Estimated by a model fitted to DFT

According to ML-hybrid DFT (HSE06), N on O's site next to interstitial Be in monoclinic HfO2 [P21/c] has an association energy (positive means attraction) for (N_O–Be_i)^{7+} formed from N_O^{5+} + Be_i^{2+} of -1.53 eV.

At the ML-hybrid DFT (HSE06) level, Hf-site Sb complexed with an O interstitial in ordered Hf0.5Zr0.5O2 [Pc, monoclinic] (an ordered alloy) (remark: shallow levels aren't counted) shows a (-/3-) defect level above the top of the valence band of 4.02 eV.

At the estimated hybrid DFT (HSE06) level, As on Al's site next to interstitial C in θ-Al2O3 [C2/m] shows an association energy (positive means attraction) for neutral pair from neutral constituents of 1.39 eV.

At the ML-estimated DFT (r2SCAN) level, vacancy-assisted diffusion of substitutional As on O sites in anatase TiO2 (+1 charge state) shows a migration barrier of 2.29 eV.

According to ML-hybrid DFT (HSE06), K on Zr's site next to Sc on Zr's site in monoclinic ZrO2 [P21/c] has an association energy (positive means attraction) for (K_Zr–Sc_Zr)^{2-} formed from K_Zr^{-} + Sc_Zr^{-} of 0.46 eV.

According to estimated hybrid DFT (HSE06), Mo on C's site next to interstitial C in 4H-SiC [P63mc] (remark: shallow levels aren't counted) has a (2+/+) defect level above the top of the valence band of 1.08 eV.

At the surrogate DFT (r2SCAN) level, Au_i migration in β-Ga2O3 (+3 charge state) shows a migration barrier of 1.05 eV.

At the estimated hybrid DFT (HSE06) level, In-site Ca complexed with In-site Li in InP shows an association energy (positive means attraction) for neutral pair from neutral constituents of 0.52 eV.

According to ML-predicted hybrid DFT (HSE06), Nb on Zn's site next to Sn on Zn's site in wurtzite ZnO [P63mc] has an association energy (positive means attraction) for (Nb_Zn–Sn_Zn)^{5+} formed from Nb_Zn^{3+} + Sn_Zn^{2+} of -2.17 eV.

At the estimated DFT (r2SCAN) level, Br_i migration in garnet Y3Al5O12 (-1 charge state) shows a migration barrier of 1.1 eV.

At the ML-hybrid DFT (HSE06) level, Fe at an interstitial site complexed with K at an interstitial site in beta-Si3N4 shows an association energy (positive means attraction) for (Fe_i–K_i)^{3+} formed from Fe_i^{2+} + K_i^{+} of -0.97 eV.

According to ML-estimated hybrid DFT (HSE06), In-site Be complexed with Be at an interstitial site in InGaZnO4 [P2/m, monoclinic] (an ordered alloy) has an association energy (positive means attraction) for (Be_In–Be_i)^{+} formed from Be_In^{-} + Be_i^{2+} of 1.76 eV.

According to estimated hybrid DFT (HSE06), Al-site As complexed with N-site C in AlN (remark: shallow levels aren't counted) has a (+/0) defect level above the top of the valence band of 3.93 eV.